ML estimates for real and hypothetical materials:

Compound & Theory & Remark & Valence offset (film less substrate) [eV] \\
\hline
tetragonal PbTiO3(100)/CsF(100) & ML-r2SCAN+rVV10 with HSE06 band edges & - & 3.15 \\
F-43m ZnSe(110) on R-3m Cs2S(0001) & ML-r2SCAN+rVV10 with HSE06 band edges & - & -2.07 \\
R-3m Cs2O(0001) on Cmc21 Gd3GaO6(110) & ML-r2SCAN+rVV10 with HSE06 band edges & 4f levels left out & 3.09 \\
ZnSe(110)/AlGaN2(010) [wurtzite (10-10)] & ML-r2SCAN+rVV10 with HSE06 band edges & - & 1.09 \\
ZnAl2Se4(100)/AlGaN2(100) [wurtzite (11-20)] & ML-r2SCAN+rVV10 with HSE06 band edges & - & -0.85 \\
SnO2(100)/CuGaSe2(101), coincidence cell 2 & ML-r2SCAN+rVV10 with HSE06 band edges & - & -2.84 \\
cubic CuI(110)/SrN2O6(111) & ML-r2SCAN+rVV10 with HSE06 band edges & - & 4.38 \\
InSe(0001) [P63/mmc]/CaF2(111) & ML-r2SCAN+rVV10 with HSE06 band edges & - & 3.93 \\
Ar(110)/tetragonal GeO2(100) & ML-r2SCAN+rVV10 with HSE06 band edges & - & -1.45 \\
F-43m BN(110) on Fm-3m Rb2O(110) & ML-r2SCAN+rVV10 with HSE06 band edges & - & -1.19 \\
hexagonal MoS2(0001)/Bi2O2Se(112), coincidence cell 3 & ML-r2SCAN+rVV10 with HSE06 band edges & - & -0.30 \\
GaP(100)/SrO(100), coincidence cell 2 & ML-r2SCAN+rVV10 with HSE06 band edges & - & 2.41 \\
AgBr(110)/Te2O5(100) & ML-r2SCAN+rVV10 with HSE06 band edges & - & 2.23 \\
SnS2(0001)/Ga2AsP(100) [zincblende (110)] & ML-r2SCAN+rVV10 with HSE06 band edges & - & -1.78 \\
MgBe2N2(0001)/hexagonal MoTe2(0001), coincidence cell 2 & ML-r2SCAN+rVV10 with HSE06 band edges & - & -0.21 \\
ZrS3(001)/Pd3P2S8(0001) & ML-r2SCAN+rVV10 with HSE06 band edges & - & 0.44 \\